Surrogate-model predictions

Task: estimate the estimated HSE06 result for Te occupying one Si site in the first coordination shell of the As-on-Si substitution in 4H-SiC.
Answer: neutral binding energy 0.21 eV

Q: What does surrogate HSE06 give for Y substituting for Hf next to a V_Hf vacancy in monoclinic HfO2?
A: The binding energy (positive if they attract) (between neutral defects) is 0.96 eV.

Task: estimate the surrogate HSE06 result for the Be_Al-Ca_Al pair in α-Al2O3.
Answer: binding energy (positive if they attract) (Be_Al(+1) + Ca_Al(+1) → Be_Al–Ca_Al(+2)) 0.88 eV

Q: What does ML-HSE06 give for a vacancy left by a missing Si atom as a nearest neighbour of a single Mg atom replacing Si in low quartz (SiO2)?
A: The binding energy (positive if they attract) (between neutral defects) is 3.58 eV.

Task: estimate the surrogate HSE06 result for the Co_Si-Na_i complex in silicon.
Answer: binding energy (attraction positive) for Co_Si(-1) + Na_i(+1) → Co_Si–Na_i(0) 0.76 eV